ML estimates for materials that may not exist (not simulated directly):

ML-r²SCAN run on CdMgLaS4 (C2/c) finished: ∂E_g/∂p = -13 meV/GPa
ML-r²SCAN+rVV10 run on Sn5H8Pb5C6O10 (P2_1) finished: ∂E_g/∂p = -191 meV/GPa
ML-r²SCAN run on Cs2SnF6 (P-3m1) finished: ∂E_g/∂p = 64 meV/GPa
ML-r²SCAN run on Cr8ScY7S24 (P1) finished: ∂E_g/∂p = 0 meV/GPa
ML-r²SCAN run on MnAc4OSe6 (P6_3mc) finished: ∂E_g/∂p = -40 meV/GPa
ML-r²SCAN+U run on V2Li5O5F2 (P-3) finished: ∂E_g/∂p = -7 meV/GPa
ML-r²SCAN run on Cs2Nb2Sn3Pt2Pb (P-1) finished: ∂E_g/∂p = -12 meV/GPa
ML-r²SCAN+U run on Cu2ZnO4 (Cm) finished: ∂E_g/∂p = -7 meV/GPa
ML-r²SCAN+rVV10 run on XeF7I (I4/m) finished: ∂E_g/∂p = -81 meV/GPa
ML-r²SCAN run on Zr4MgO9 (C2/m) finished: ∂E_g/∂p = 6 meV/GPa
ML-r²SCAN+rVV10 run on HfP2S7 (Fddd) finished: ∂E_g/∂p = -38 meV/GPa
ML-r²SCAN+U run on MoSnLiF6 (P-31c) finished: ∂E_g/∂p = -57 meV/GPa
ML-r²SCAN run on RbNaB2F8 (R-3m) finished: ∂E_g/∂p = 169 meV/GPa
ML-r²SCAN run on ScAgP2S7 (C2) finished: ∂E_g/∂p = -30 meV/GPa
ML-r²SCAN+rVV10 run on SeS (P63mc) finished: ∂E_g/∂p = -205 meV/GPa
ML-r²SCAN+rVV10 run on Zn3Ca6SeS8 (P1) finished: ∂E_g/∂p = -7 meV/GPa
ML-r²SCAN run on Ga2PtO4 (Cmce) finished: ∂E_g/∂p = 14 meV/GPa
ML-r²SCAN run on CsTbMo2O8 (Pccm) (remark: 4f levels left out) finished: ∂E_g/∂p = -9 meV/GPa
ML-r²SCAN+rVV10 run on GaYSe3 (Ama2) finished: ∂E_g/∂p = -82 meV/GPa
ML-r²SCAN+U run on CrFeS2O8 (C2/m) finished: ∂E_g/∂p = -20 meV/GPa
ML-r²SCAN run on ZnMgSe2 (Pmn2_1) finished: ∂E_g/∂p = 75 meV/GPa
ML-r²SCAN+rVV10 run on C12H24Br2FeN24S6 (P-1) finished: ∂E_g/∂p = -9 meV/GPa
ML-r²SCAN+U run on MnGeO4 (Cmmm) finished: ∂E_g/∂p = 32 meV/GPa
ML-r²SCAN run on GaAlCe6O12 (Cmc2_1) finished: ∂E_g/∂p = -29 meV/GPa
ML-r²SCAN run on WNiBaN2O2 (C2/m) finished: ∂E_g/∂p = -22 meV/GPa
ML-r²SCAN+U run on CrInF6 (R-3) finished: ∂E_g/∂p = 32 meV/GPa
ML-r²SCAN+U run on Mg2CoSi2O7 (P-421m) finished: ∂E_g/∂p = 5 meV/GPa
ML-r²SCAN+rVV10 run on Ga5LiTe8 (C2) finished: ∂E_g/∂p = -10 meV/GPa
ML-r²SCAN+U run on GdCo3O6 (C2/m) finished: ∂E_g/∂p = 2 meV/GPa
ML-r²SCAN run on NaMnC3N3 (P2_1/c) finished: ∂E_g/∂p = -106 meV/GPa
ML-r²SCAN run on WSnO4 (P2_1/c) finished: ∂E_g/∂p = -83 meV/GPa